Estimates, from a fitted model

Columns: ML-estimated Young's modulus [GPa]; ML-estimated formation enthalpy [eV/at.]
tantalum bismuth oxide TaBi3O7 120, -1.8
intermetallic VGaFe 190, -0.25
intermetallic Co8.17Nb4.83 256, -0.18
intermetallic Hf1.57Ni2Sn1.43 191, -0.59
vanadium titanium carbide V0.3Ti0.7C0.98 476, -0.8
yttrium palladium boride YPd4B (P6/mmm) 156, -0.70
H17C22O 12.7, 0.04
Al3Pd 154, -0.52